Co₂MnSi(111) contact on MgAl₂O₄(111) by ML-r2SCAN+rVV10 with HSE06 band edges (remark: this method failed a lab check) → n-SBH 2.58 eV
P63/mmc Mg(10-10) on P63mc AlN(10-10) by ML-r2SCAN+rVV10 with HSE06 band edges (remark: this method failed a lab check) → n-SBH 2.71 eV